Estimates for ideal, clean interfaces

Task: estimate the estimated r²SCAN+rVV10 result for the cubic YMg (100)/cubic cobalt monosilicide (100) interface.
Answer: work of separation W_sep 3.07 J/m²

Task: estimate the estimated r²SCAN+rVV10 result for TiN(001) on Y-ended YB2(0001) (aluminium diboride structure) (remark: this method has passed no lab check, and failed one on pairs that react).
Answer: work of separation W_sep 1.74 J/m²

Task: estimate the estimated r²SCAN+rVV10 result for the cubic MgAu (110)/ReO3-type scandium fluoride (110) interface (remark: this method failed a lab check: work of separation).
Answer: work of separation W_sep 0.71 J/m²

Task: estimate the estimated r²SCAN+rVV10 result for the B2 YbIn (110)/orthorhombic rhodium(III) oxide (010) interface (remark: this method failed a lab check: work of separation).
Answer: work of separation W_sep 3.7 J/m²

Task: estimate the estimated r²SCAN+rVV10 result for the tetragonal Ta2Ni (101)/orthorhombic Pd2B (010) interface.
Answer: work of separation W_sep 4.55 J/m²

Task: estimate the estimated r²SCAN+rVV10 result for the orthorhombic Nb3B4 (001)/tetragonal FeNi (001) interface.
Answer: work of separation W_sep 4.25 J/m²

Task: estimate the estimated r²SCAN+rVV10 result for the hexagonal lanthanum (0001)/tetragonal manganese aluminum (001) interface.
Answer: work of separation W_sep 2.63 J/m²

Q: What does estimated r²SCAN+rVV10 give for the γ-Ni (110)/hexagonal tantalum disilicide (10-11) interface?
A: The work of separation W_sep is 5.01 J/m².

Q: What does estimated r²SCAN+rVV10 give for the silver (001)/antimony trioxide (100) (valentinite type) interface (remark: this method failed a lab check: a work of adhesion's change between two substrates)?
A: The work of separation W_sep is 0.45 J/m².

Q: What does estimated r²SCAN+rVV10 give for the tetragonal titanium diantimonide (110)/orthorhombic ruthenium diboride (001) interface?
A: The work of separation W_sep is 3.02 J/m².

Task: estimate the estimated r²SCAN+rVV10 result for the body-centered cubic molybdenum (111)/trigonal Ag2BaS2 (0001) interface (remark: this method failed a lab check: work of separation).
Answer: work of separation W_sep 2.6 J/m²

Q: What does estimated r²SCAN+rVV10 give for the mullite-type Bi2Al4O9 (100)/γ-Mg2GeO4 (110) interface?
A: The work of separation W_sep is 1.57 J/m².

Q: What does estimated r²SCAN+rVV10 give for the niobium (110)/tin monoxide (001) (litharge type) interface (remark: this method failed a lab check: a work of adhesion's change between two substrates)?
A: The work of separation W_sep is 1.45 J/m².

Task: estimate the estimated r²SCAN+rVV10 result for the tetragonal NbRu (101)/cubic gallium arsenide (110) interface (remark: this method failed a lab check: work of separation).
Answer: work of separation W_sep 2.46 J/m²

Task: estimate the estimated r²SCAN+rVV10 result for the platinum (111)/osmium diboride (210) (ruthenium diboride type) interface (remark: this method has passed no lab check, and failed one on pairs that react).
Answer: work of separation W_sep 3.92 J/m²

Task: estimate the estimated r²SCAN+rVV10 result for the orthorhombic copper monotelluride (001)/hexagonal Pt2Ge (11-21) interface.
Answer: work of separation W_sep 0.83 J/m²